# Approximate values from a learned model

Compound & Space group & Case & Method & Remark & Result \\
\hline
RaCa2La4Dy2S12 & C2, No. 5 & - & ML-HSE06 hybrid DFT & without LO-TO splitting & highest zone-center phonon frequency 309 cm-1 \\
Re3Pd & P63/mmc & (11-20) surface & ML-r2SCAN meta-GGA & - & work function 4.61 eV \\
Sr2CaAg3Cl9 & Cm, No. 8 & (111) surface & ML-r2SCAN+rVV10 & - & surface energy 0.37 J/m2 \\
Sm2Tc2O7 & Fd-3m, No. 227 & (211) surface, from the bulk band edges & ML-HSE06 hybrid DFT & 4f levels left out & ionization energy 5.60 eV \\
Li5InTeS3 & P-1, No. 2 & - & ML-r2SCAN meta-GGA & - & electronic permittivity 4.40 \\
Zn4TeO3 & Pm-3m, No. 221 & - & ML-r2SCAN meta-GGA & - & formation energy -0.92 eV/atom \\
HgBe3Si21P3 & P-3m1 & - & ML-HSE06 hybrid DFT & - & estimated band gap 0.49 eV \\
V2Co3Tc12As4 & P3m1, No. 156 & - & ML-r2SCAN meta-GGA & - & bulk modulus 255 GPa \\
Mg3Ag12Ga & P4/mmm, No. 123 & - & ML-r2SCAN meta-GGA & - & estimated band gap 0.00 eV \\
Fr2RbLa3Se6O18 & Pmn21, No. 31 & - & ML-r2SCAN meta-GGA & - & hole mass 5.2 m_e \\
Ru(0001) [P63/mmc]/CaGa2As2(10-14) [R-3m] & - & - & ML-r2SCAN+rVV10 with HSE06 band edges & this method failed a lab check & electron barrier 0.66 eV \\
Tb2ReN & Fm-3m & (110) surface & ML-r2SCAN meta-GGA & - & work function 2.97 eV \\
PdVO4 & C2/c, No. 15 & - & ML-r2SCAN meta-GGA & - & estimated band gap 0.38 eV \\
Ru3As2 & P2/m, No. 10 & - & ML-HSE06 hybrid DFT & - & estimated band gap 0.00 eV \\
Ni host with C solute at T = 700 K & - & - & ML-r2SCAN meta-GGA & - & free energy of segregation to grain boundaries -0.80 eV \\
Ni5CuSbSe2 & I4mm, No. 107 & - & ML-r2SCAN meta-GGA & - & plasma frequency 3.50 eV \\
β-(Al0.25Ga0.75)2O3/β-Al0.25In0.25Ga1.5O3 heterojunction (substrate: β-Al0.75Ga1.25O3(010)) & - & - & an ML model of a dielectric-dependent hybrid+SOC & this method failed a lab check & electron barrier from the first layer into the second -0.55 eV \\
orthorhombic AgGaSe2 & - & H_i defect & ML-r2SCAN with HSE06 band edges & further charges may be stable & transition level above valence band (+1/0) 1.32 eV \\
Ga2Te5(101) [I4/m] covered by NaBr(100) [Fm-3m] & - & - & ML-r2SCAN+rVV10 with HSE06 band edges & - & valence offset (film less substrate) -1.89 eV \\
ordered Si0.4Ge0.6Br0.6Cl0.4N & P-1, No. 2 & - & ML-HSE06 hybrid DFT & - & electronic permittivity 3.24 \\
Si–As–Se glass (24 at.% Si, 15 at.% As and 61 at.% Se) & - & - & ML-r2SCAN meta-GGA & a learned potential made the glass & static dielectric constant 6.82 \\
Ba4Li2Co5Cl2F18 & P-1, No. 2 & - & ML-r2SCAN+U+rVV10 & - & mean electron effective mass 45 m_e \\
Mg0.36Zr0.27Ti0.25Lu0.12Ox glass & - & - & ML-r2SCAN+rVV10 & a learned potential made the glass & density 4.94 g/cm³ \\
C7H12Cl3NO4 & P-1, No. 2 & - & ML-HSE06 hybrid DFT & - & electronic permittivity 2.51 \\